ML estimates for real and hypothetical materials (not calculations)

We ran ML-r2SCAN on the largely disordered AlHf/a-HfO<sub>2</sub> interface (remark: a learned potential made the glass; this method failed a lab check) and found that its effective work function of the metal on the dielectric is 3.60 eV.

When the crystalline ScZrN<sub>2</sub>/a-SiO<sub>2</sub> interface is calculated with ML-r2SCAN (remark: a learned potential made the glass; this method failed a lab check), the effective work function of the metal on the dielectric is 3.18 eV.

When the crystalline ZrN/a-HfSiO<sub>4</sub> interface, with 2 interfacial O atoms per nm² is calculated with ML-r2SCAN (remark: a learned potential made the glass; this method failed a lab check), the effective work function of the metal on the dielectric is 4.17 eV.

We ran ML-r2SCAN on the crystalline Hf<sub>3</sub>ZrC<sub>4</sub>/a-HfSiO<sub>4</sub> interface (remark: a learned potential made the glass; this method failed a lab check) and found that its effective work function of the metal on the dielectric is 4.79 eV.

When the RuSc/a-Al<sub>2</sub>O<sub>3</sub> interface is calculated with ML-r2SCAN (remark: a learned potential made the glass; this method failed a lab check), the effective work function of the metal on the dielectric is 3.57 eV.

When Ru3Ti on amorphous SiO2 is calculated with ML-r2SCAN (remark: a learned potential made the glass; this method failed a lab check), the effective work function of the metal on the dielectric is 4.22 eV.

When the HfY/a-ZrO<sub>2</sub> interface is calculated with ML-r2SCAN (remark: a learned potential made the glass; this method failed a lab check), the effective work function of the metal on the dielectric is 3.60 eV.

We ran ML-r2SCAN on the TcSi/a-HfSiO<sub>4</sub> interface (remark: a learned potential made the glass; this method failed a lab check) and found that its effective work function of the metal on the dielectric is 4.46 eV.